Estimated by a model fitted to DFT

We ran surrogate r²SCAN+rVV10 on P6_3/mmc Tm(0001) on top of F-43m TaRuSb(110) (remark: this method failed a lab check: work of separation) and found that its work of separation per unit area is 3.42 J m-2. When Pm-3m HoHg(111) on top of C2/m MgV2O6(001) is calculated with surrogate r²SCAN+rVV10 (remark: this method failed a lab check: work of separation), the work of separation per unit area is 2.43 J m-2. When Pnma Na2S5(001) on P-43m Cu3TaS4(100) is calculated with surrogate r²SCAN+rVV10, the work of separation per unit area is 0.58 J m-2. We ran surrogate r²SCAN+rVV10 on Pnma NiGe(001) on top of Fm-3m Al(100) and found that its work of separation per unit area is 2.27 J m-2. When P6_3/mmc Dy(10-10) on top of C2/m Nb6C5(11-1) is calculated with surrogate r²SCAN+rVV10, the work of separation per unit area is 3.46 J m-2. We ran surrogate r²SCAN+rVV10 on P42/mnm IrO2(110) on Pm-3m HfIr3(100) and found that its work of separation per unit area is 4 J m-2. We ran surrogate r²SCAN+rVV10 on Fm-3m YPo(100) on top of Fm-3m ZrN(100) and found that its work of separation per unit area is 1.19 J m-2. We ran surrogate r²SCAN+rVV10 on P6/mmm YSi2(10-10) on top of I4/mcm Hf2Si(001) and found that its work of separation per unit area is 3.82 J m-2.